# Approximate values from a learned model for possibly hypothetical materials (not simulated directly)

compound & symmetry & system & theory & remark & transition level above valence band (0/-1) [eV] \\
\hline
ZnC$_2$S$_4$ & P2$_1$/c & vacant S site & ML-HSE & further charges may be stable & 2.5 \\
Bi$_2$S$_6$O$_{21}$ & P$\bar{1}$ & N dopant on an O site & ML-HSE & further charges may be stable & 1.9 \\
K$_3$TaO$_4$ & C2/c & Ta on the K site & ML-HSE & further charges may be stable & 5.2 \\
GeS$_2$ & I$\bar{4}$2d & S on the Ge site & ML-r2SCAN+rVV10 with HSE06 band edges & further charges may be stable & 2.2 \\
SrBe$_2$N$_2$ & I4/mcm & Ba dopant on a N site & ML-r2SCAN with HSE06 band edges & further charges may be stable & 2.8 \\
PSe$_2$ & C2 & Se on the P site & ML-HSE & further charges may be stable & 1.0 \\
KMo(PO$_4$)$_2$ & C2/m & Nd dopant on a K site & ML-HSE & further charges may be stable; 4f levels left out & 2.7 \\
BaSi(PO$_4$)$_2$ & C2/m & Pr dopant on a Ba site & ML-HSE & further charges may be stable; 4f levels left out & 6.5 \\
AlSb & F-43m & Si on Al's site & ML-HSE & further charges may be stable & 1.5 \\
CaZnSe$_2$ & Pmn2$_1$ & Zn on the Se site & ML-r2SCAN+rVV10 with HSE06 band edges & further charges may be stable & 2.3 \\
La$_3$AlO$_6$ & Cmc2$_1$ & vacant O site & ML-r2SCAN with HSE06 band edges & further charges may be stable & 5.3 \\
TiSn$_3$O$_8$ & Immm & Sc dopant on a Sn site & ML-HSE & further charges may be stable & 0.4 \\
YCoS3O12 & C2/c & Mg on Y's site & ML-r2SCAN with HSE06 band edges & further charges may be stable & 1.3 \\
ZnSnO$_3$ & R$\bar{3}$ & In dopant on a Sn site & ML-r2SCAN with HSE06 band edges & further charges may be stable & 1.0 \\
AgVO3 & Cm & Si on V's site & ML-r2SCAN with HSE06 band edges & further charges may be stable & 0.9 \\
C$_5$H$_{10}$N$_7$NaO$_2$ & P$\bar{1}$ & F dopant on an O site & ML-r2SCAN with HSE06 band edges & further charges may be stable & 3.7 \\